Note: every value here is a machine-learned estimate of the named method's result; none was calculated or measured. Some random noise has been added.

ML-r2SCAN+rVV10 work of separation (relaxed separated slabs minus the joined interface, per unit area, with the impurity on its preferred side) for K(110) on Si-ended X1 oxyorthosilicate-type La2SiO5(010) with N at 2.4 atoms per nm² where the two meet (remark: this method failed a lab check: a work of adhesion's change between two substrates): 1.1 J/m².
With the ML-r2SCAN functional, the relaxed separation energy per unit area for NiAl(110) on CoSi2(111) (fluorite structure) with F impurities at 1.3e15 cm⁻² where the two meet (remark: not checked against measurements) works out to 0.3 J/m².
ML-r2SCAN impurity-modified work of separation for Al(001) on C54-type TiSi2(111) with 1/3 ML of B where the two meet (remark: not checked against measurements): 1.8 J/m2.
ML-r2SCAN+rVV10 puts the relaxed work of separation (cost per unit area of detaching the film, with the impurity on the more favourable face) for the Fe(110)/bixbyite-type Sc2O3(110) stack with Mg at an areal density of 7.3 nm^-2 between the layers (remark: this method failed a lab check: a work of adhesion's change between two substrates) at 1.6 J/m2.
What does ML-r2SCAN give for the work of adhesion (energy per area to part the interface into relaxed surfaces, leaving the impurity where the energy is lower) of the W(110)/rock salt-type CaO(110) boundary decorated with O at a dose of 9.3e14 cm^-2 (remark: not checked against measurements)? 1.0 J/m2.
